- Er2CuSn4O12 in #2: ML-r2SCAN and HSE06 static dielectric constant 12
- Na3Li2Ge2Te6 in #2: ML-r2SCAN and r2SCAN+rVV10 static dielectric constant 12
- NaZnAlS3 in #31: ML-r2SCAN and r2SCAN+rVV10 static dielectric constant 7
- Sr4(SiAs2)As2 in #62: ML-DFT (r2SCAN) static dielectric constant 16
- Mn2H3Cl in #164: ML-r2SCAN and HSE06 static dielectric constant 10
- Cu3MoO6 in #155: ML-DFT (r2SCAN) static dielectric constant 11
- La2Be3SiB4O14 in #1: ML-r2SCAN+rVV10 static dielectric constant 12
- Fr2TeOF4 in #2: ML-DFT (r2SCAN) static dielectric constant 8
- NaTiZr2O6 in #15: ML-r2SCAN+U and HSE06 static dielectric constant 15
- Li8TiO6 in #148: ML-r2SCAN and HSE06 static dielectric constant 14
- Ca5GeSb2 in Pnma: ML-r2SCAN and r2SCAN+rVV10 static dielectric constant 20
- Cu2VO4 in #1: ML-PBEsol+U static dielectric constant 20
- K2WS4 in #62: ML-r2SCAN and r2SCAN+rVV10 static dielectric constant 7
- ScLuO3 in R3c: ML-DFT (r2SCAN) static dielectric constant 18
- Sr5VNiO9 in P63/mmc: ML-r2SCAN+U static dielectric constant 17
- BaZn3S4 in #121: ML-DFT (r2SCAN) static dielectric constant 12
- barium metatantalate in #162: ML-hybrid DFT (HSE06) static dielectric constant 16
- TlTmSe2 in #166: ML-r2SCAN and r2SCAN+rVV10 static dielectric constant 21
- Dy2Te2S in #166: ML-r2SCAN and r2SCAN+rVV10 static dielectric constant 16
- Sc2TiO5 in #62: ML-r2SCANh static dielectric constant 26
- LiTi2(SbO4)3 in #167: ML-DFT (r2SCAN) static dielectric constant 23
- SrCa2SnTe4 in #139: ML-r2SCANh static dielectric constant 44
- Cs4TeSe in #123: ML-HSEsol static dielectric constant 7
- Ca2Sc2PaI2O6 in #69: ML-DFT (r2SCAN) static dielectric constant 16